Machine-learning estimates, not calculations

ScAlN2 (110) [wurtzite (10-10)] covered by V2C (010) by ML-predicted r2SCAN+rVV10 (remark: this method failed a lab check: work of separation) → work of separation 3.63 J/m²
Mo2N (001) covered by HfIr3 (100) by ML-predicted r2SCAN+rVV10 → work of separation 4.5 J/m²
ZrN (100) covered by hexagonal Co (0001) by ML-predicted r2SCAN+rVV10 → work of separation 2.75 J/m²
LiBr (100) covered by BP (100) by ML-predicted r2SCAN+rVV10 → work of separation 0.41 J/m²
InAs (110) covered by CoSi (100) by ML-predicted r2SCAN+rVV10 (remark: this method failed a lab check: work of separation) → work of separation 1.3 J/m²
P6/mmm SrPd5(11-21) on I4/mcm CoSn2(110) by ML-predicted r2SCAN+rVV10 → work of separation 2.55 J/m²
Cmcm Pd3Te2(021) on Pbam Ru5Si3(010) by ML-predicted r2SCAN+rVV10 → work of separation 2.83 J/m²
TiGa3 (101) covered by TaSi2 (10-10) by ML-predicted r2SCAN+rVV10 → work of separation 3.08 J/m²
PtSi (101) covered by TmIn3 (110) by ML-predicted r2SCAN+rVV10 → work of separation 2.41 J/m²
Fm-3m Pt(110) on Pm-3n Mo3Ga(100) by ML-predicted r2SCAN+rVV10 → work of separation 5.7 J/m²
P-421m AgYTe2(101) on R-3m Sb2Te3(0001) by ML-predicted r2SCAN+rVV10 → work of separation 0.29 J/m²
Pm-3m PaIr3(110) on R-3m MoB2(10-14) by ML-predicted r2SCAN+rVV10 → work of separation 4.14 J/m²
Ti3InN (111) covered by Cu (111) by ML-predicted r2SCAN+rVV10 → work of separation 3.37 J/m²
trigonal La2O3 (0001) covered by Ti3InN (111) by ML-predicted r2SCAN+rVV10 (remark: this method failed a lab check: work of separation) → work of separation 1.84 J/m²
NdGa2 (0001) covered by Cu (111) by ML-predicted r2SCAN+rVV10 → work of separation 2.83 J/m²
PbTe (100) covered by TiN (100) by ML-predicted r2SCAN+rVV10 (remark: this method failed a lab check: work of separation) → work of separation 0.63 J/m²
PrMg (110) covered by NbAs (103) by ML-predicted r2SCAN+rVV10 → work of separation 2.26 J/m²
Pm-3m LaB6(111) on P63/mmc Ti2AlN(0001) by ML-predicted r2SCAN+rVV10 → work of separation 3.99 J/m²
Pnma PtSi(101) on P6422 TaSi2(0001) by ML-predicted r2SCAN+rVV10 → work of separation 3.28 J/m²
AlP (110) covered by ZrB2 (10-11) by ML-predicted r2SCAN+rVV10 (remark: this method failed a lab check: work of separation) → work of separation 1.89 J/m²
P63/mmc PdTe(0001) on Pm-3m Ni3Ge(100) by ML-predicted r2SCAN+rVV10 → work of separation 3.28 J/m²
ZrRh3 (100) covered by SrPd2 (100) by ML-predicted r2SCAN+rVV10 → work of separation 3.2 J/m²
MgCu2 (100) covered by HfH2 (112) by ML-predicted r2SCAN+rVV10 → work of separation 2.57 J/m²
NbSb2 (20-1) covered by ThGe (100) by ML-predicted r2SCAN+rVV10 → work of separation 1.44 J/m²